Zn0.9375Hg0.0625Te/Al0.6875In0.3125As heterojunction on a (001) InP substrate / ML-HSE06 with spin–orbit coupling (remark: this method failed a lab check) / hole barrier from Hg0.0625Zn0.9375Te into In0.3125Al0.6875As 0.5 eV
Ga0.5In0.5P/Al0.75In0.25P heterojunction on a (110) AlAs0.1875P0.8125 substrate / ML-HSE06 with spin–orbit coupling (remark: this method failed a lab check) / hole barrier from In0.5Ga0.5P into In0.25Al0.75P 0.5 eV
In0.125Ga0.875As0.1875Sb0.8125/GaSb heterojunction on a (110) InAs substrate / ML-HSE06 with spin–orbit coupling (remark: this method failed a lab check) / hole barrier from In0.125Ga0.875As0.1875Sb0.8125 into GaSb -0.1 eV
AlAs/InSb0.375P0.625 heterojunction on a (001) InAs substrate / ML-HSE06 with spin–orbit coupling (remark: this method failed a lab check) / hole barrier from AlAs into InP0.625Sb0.375 -0.4 eV
GaAs0.25Sb0.75/GaAs on AlAs(001) / ML-HSE06 with spin–orbit coupling (remark: this method failed a lab check) / hole barrier from GaAs0.25Sb0.75 into GaAs 0.9 eV
Si0.9375Ge0.0625/Ge0.875Sn0.125 on GaAs(001) / ML-HSE06 with spin–orbit coupling (remark: this method failed a lab check) / hole barrier from Si0.9375Ge0.0625 into Ge0.875Sn0.125 -0.8 eV
Sn0.125Ge0.875/InP0.8125As0.1875 heterojunction on a (001) Ge substrate / ML-HSE06 with spin–orbit coupling (remark: this method failed a lab check) / hole barrier from Ge0.875Sn0.125 into InAs0.1875P0.8125 0.9 eV
Al0.5In0.5P/ZnTe0.5625S0.4375 heterojunction on a (001) GaAs substrate / ML-HSE06 with spin–orbit coupling (remark: this method failed a lab check) / hole barrier from In0.5Al0.5P into ZnS0.4375Te0.5625 -0.5 eV